Machine-learning estimates, not calculations

| crystal | functional | remark | result |
|---|---|---|---|
| cubic YIr₂(111)/tetragonal Hf₂Ge(112) | ML-predicted r2SCAN+rVV10 | - | work per unit area to separate the interface into two free surfaces 5.1 J/m² |
| orthorhombic CdUO₄(010)/rhombohedral InSe(0001) | ML-predicted r2SCAN+rVV10 | - | work per unit area to separate the interface into two free surfaces 0.3 J/m² |
| film of Pd(111) on Ti-terminated Ti₅Si₃(0001) | ML-predicted r2SCAN+rVV10 | this method has passed no lab check, and failed one on pairs that react | reversible work per unit area to separate the interface into two free surfaces 4.7 J/m² |
| hexagonal ZrNi₃(0001)/trigonal MgO₂H₂(0001) | ML-predicted r2SCAN+rVV10 | this method failed a lab check: work of separation | work per unit area to separate the interface into two free surfaces 0.8 J/m² |
| film of TiAl(101) on B₂O₃(011̄1) | ML-predicted r2SCAN+rVV10 | this method failed a lab check: a work of adhesion's change between two substrates | reversible work per unit area to separate the interface into two free surfaces 0.6 J/m² |
| hexagonal AlB₂(101̄2)/cubic CrN(100) | ML-predicted r2SCAN+rVV10 | this method failed a lab check: work of separation | work per unit area to separate the interface into two free surfaces 2.3 J/m² |
| rhombohedral Zr₃O(0001)/tetragonal MnAl(001) | ML-predicted r2SCAN+rVV10 | - | work per unit area to separate the interface into two free surfaces 3.9 J/m² |
| tetragonal HfH₂(101)/tetragonal RuO₂(101) | ML-predicted r2SCAN+rVV10 | - | work per unit area to separate the interface into two free surfaces 3.9 J/m² |
| cubic Cu(100)/cubic LiTl(110) | ML-predicted r2SCAN+rVV10 | - | work per unit area to separate the interface into two free surfaces 2.1 J/m² |
| Fm-3m Co2FeAl(100) on Fm-3m Co2MnGa(111) | ML-predicted r2SCAN+rVV10 | - | work per unit area to separate the interface into two free surfaces 5 J/m² |
| W(111) (Pm3̄n)/orthorhombic KAuO₂(001) | ML-predicted r2SCAN+rVV10 | this method failed a lab check: work of separation | work per unit area to separate the interface into two free surfaces 0.4 J/m² |
| hexagonal AlTi₄N₃(0001)/cubic Ir(100) | ML-predicted r2SCAN+rVV10 | - | work per unit area to separate the interface into two free surfaces 6.7 J/m² |
| cubic TmIn₃(110)/cubic ErMg(110) | ML-predicted r2SCAN+rVV10 | - | work per unit area to separate the interface into two free surfaces 2.2 J/m² |
| Cmcm Sr3Sn2O7(100) on R-3m NaInSe2(10-14) | ML-predicted r2SCAN+rVV10 | - | work per unit area to separate the interface into two free surfaces 1 J/m² |
| hexagonal YCu₅(101̄0)/triclinic HfZrO₄(101) [baddeleyite (-101)] | ML-predicted r2SCAN+rVV10 | this method failed a lab check: work of separation | work per unit area to separate the interface into two free surfaces 2 J/m² |
| P-3m1 SrZn2P2(0001) on I41/amd CaCrO4(101) | ML-predicted r2SCAN+rVV10 | - | work per unit area to separate the interface into two free surfaces 0.7 J/m² |
| trigonal MgBr₂(0001)/rhombohedral SbI₃(0001) | ML-predicted r2SCAN+rVV10 | - | work per unit area to separate the interface into two free surfaces 0.2 J/m² |
| monoclinic Ni₃Sn₄(100)/hexagonal TiB₂(0001) | ML-predicted r2SCAN+rVV10 | - | work per unit area to separate the interface into two free surfaces 4 J/m² |
| cubic Ta(111)/rhombohedral RbTbS₂(101̄4) | ML-predicted r2SCAN+rVV10 | this method failed a lab check: work of separation | work per unit area to separate the interface into two free surfaces 1.8 J/m² |
| rhombohedral YI₃(0001)/trigonal MgCl₂(0001) | ML-predicted r2SCAN+rVV10 | - | work per unit area to separate the interface into two free surfaces 0.2 J/m² |
| Fd-3m YRh2(110) on I4/mmm TiGa3(112) | ML-predicted r2SCAN+rVV10 | - | work per unit area to separate the interface into two free surfaces 3.5 J/m² |
| tetragonal K₂MgH₄(001)/orthorhombic AlO₂H(100) | ML-predicted r2SCAN+rVV10 | - | work per unit area to separate the interface into two free surfaces 0.4 J/m² |
| Pnma TiB(001) on I222 Ag2BaSnS4(001) | ML-predicted r2SCAN+rVV10 | this method failed a lab check: work of separation | work per unit area to separate the interface into two free surfaces 2.6 J/m² |
| film of CuZn(110) on Nb₂C(011̄1) | ML-predicted r2SCAN+rVV10 | this method has passed no lab check, and failed one on pairs that react | reversible work per unit area to separate the interface into two free surfaces 3 J/m² |